Estimates for ideal, clean interfaces

Task: estimate the ML-predicted r²SCAN+rVV10 result for a hexagonal Co(10-10)/Rh(100) stack.
Answer: work of separation 4.3 J m⁻²

Q: What does ML-predicted r²SCAN+rVV10 give for a Na3As(0001)/BaF2(111) stack?
A: The work of separation is 0.4 J m⁻².

Task: estimate the ML-predicted r²SCAN+rVV10 result for a CaAg(001)/Bi2Se3(0001) stack (remark: this method failed a lab check: work of separation).
Answer: work of separation 1.5 J m⁻²

Q: What does ML-predicted r²SCAN+rVV10 give for a WB(001)/PtS(101) stack (remark: this method failed a lab check: work of separation)?
A: The work of separation is 2 J m⁻².

Task: estimate the ML-predicted r²SCAN+rVV10 result for a ScS(100)/IrSi(011) stack.
Answer: work of separation 2.1 J m⁻²

Q: What does ML-predicted r²SCAN+rVV10 give for an YCu5(10-10)/NaTlO2(10-14) stack (remark: this method failed a lab check: work of separation)?
A: The work of separation is 3.5 J m⁻².

Task: estimate the ML-predicted r²SCAN+rVV10 result for the Ta-terminated tungsten carbide-type TaN(0001)/AgMg(110) interface (remark: this method has passed no lab check, and failed one on pairs that react).
Answer: work of separation 3.5 J m⁻²

Q: What does ML-predicted r²SCAN+rVV10 give for P63/mmc Ho(0001) on Cmcm CsCuO(110) (remark: this method failed a lab check: work of separation)?
A: The work of separation is 0.9 J m⁻².

Q: What does ML-predicted r²SCAN+rVV10 give for Fd-3m Co3O4(100) on I41/a SrWO4(001)?
A: The work of separation is 1.6 J m⁻².

Task: estimate the ML-predicted r²SCAN+rVV10 result for Fm-3m Al(110) on Pnma PtGe(001).
Answer: work of separation 2.2 J m⁻²

Q: What does ML-predicted r²SCAN+rVV10 give for a ThP(100)/CuS2(100) stack?
A: The work of separation is 1.9 J m⁻².

Q: What does ML-predicted r²SCAN+rVV10 give for P63/mmc VP(10-10) on P63/mmc Tm(0001)?
A: The work of separation is 3.3 J m⁻².

Task: estimate the ML-predicted r²SCAN+rVV10 result for a MgAl2O4(100)/Cs2S3(010) stack.
Answer: work of separation 0.8 J m⁻²

Task: estimate the ML-predicted r²SCAN+rVV10 result for P63/mmc Ru(10-11) on Pnma HfSi(210).
Answer: work of separation 5.1 J m⁻²

Task: estimate the ML-predicted r²SCAN+rVV10 result for a t-ZrO2(101)/BaNiF6(11-20) stack.
Answer: work of separation 0.8 J m⁻²

Task: estimate the ML-predicted r²SCAN+rVV10 result for P63cm YInO3(10-10) on I-4 ZnGa2Te4(100).
Answer: work of separation 0.4 J m⁻²